Estimates, from a fitted model

# ML-estimated band gap energy [eV]; ML-estimated volume per atom [Å³]; ML-estimated highest zone-centre phonon frequency [cm-1]; ML-estimated Debye temperature θ_D [K]
Cu1.92O0.96N0.03Br0.09 [Pn-3m] is 2.40 13.40 659 188
Fe3Cu3GeTe4S3 is 0.70 21.6 351 233
VZnBiO5 is 2.47 13.74 918 316
CaLa2(CuO3)2 is 1.65 12.87 616 413
K3Pr0.99Ce0.01P2O8 is 7.27 14.74 1088 397
LiTa0.8Nb0.2O3 is 4.17 10.59 908 494
Al0.48In0.52N is 2.78 12.72 743 548
C3.94O0.06H6I is 2.44 11.92 3463 200
Sr3Se4 is 1.89 29.1 201 226
K2AgPS4 is 2.79 25.5 587 209
SeS2I2O2 is 2.14 27.0 976 143
KYSiWSe6 is 1.58 26.1 464 188
Na2TaS is 1.23 21.0 320 262
Cd3Zn0.9Co0.1Te4 is 1.63 32.0 182 171
BaSiAg2Te3Se is 1.40 29.8 384 154
Bi0.22Sb1.78Se2.73S0.27 is 1.07 26.8 255 176